Surrogate-model predictions

Formula & Symmetry & System & Method & Remark & Result \\
\hline
α-aluminium oxide & - & (Fe$_{Al}$ + Zn$_{Al}$) complex & surrogate HSE06 & - & pairing energy (positive if bound) for Fe$_{Al}^{•}$ + Zn$_{Al}^{×}$ ⇌ (Fe$_{Al}$–Zn$_{Al}$)$^{•}$ 0.63 eV \\
o-hafnium dioxide & Pca2$_1$ & (Ba$_{Hf}$ + Hf$_{O}$) complex & ML-predicted HSE06 & shallow levels aren't counted & E(4+/2+) - E$_{VBM}$ 2.81 eV \\
zinc-blende carborundum & - & (Ge$_{C}$ + Cu$_{i}$) complex & ML-HSE06 & - & pairing energy (positive if bound) for E$_F$ at the VBM 0.03 eV \\
bixbyite indium sesquioxide & - & (Ge$_{In}$ + S$_{O}$) complex & surrogate HSE06 & shallow levels aren't counted & E(3+/+) - E$_{VBM}$ 1.32 eV \\
wurtzite GaN & P63mc & Mn on Ga's site next to interstitial Mn & estimated HSE06 & - & pairing energy (positive if bound) for Mn$_{Ga}$′ + Mn$_{i}^{••}$ ⇌ (Mn$_{Ga}$–Mn$_{i}$)$^{•}$ 2.15 eV \\
wurtzite aluminium nitride & - & (O$_{N}$ + Li$_{i}$) complex & surrogate HSE06 & - & pairing energy (positive if bound) for O$_{N}^{•}$ + Li$_{i}^{•}$ ⇌ (O$_{N}$–Li$_{i}$)$^{••}$ -0.7 eV \\
β-trisilicon tetranitride & P6$_3$/m & (Ge$_{Si}$ + C$_{i}$) complex & ML-estimated HSE06 & - & pairing energy (positive if bound) for E$_F$ at midgap 0.27 eV \\
rutile germanium oxide & - & (N$_{O}$ + Sr$_{Ge}$) complex & estimated HSE06 & - & pairing energy (positive if bound) for N$_{O}^{×}$ + Sr$_{Ge}^{×}$ ⇌ (N$_{O}$–Sr$_{Ge}$)$^{×}$ 0.91 eV \\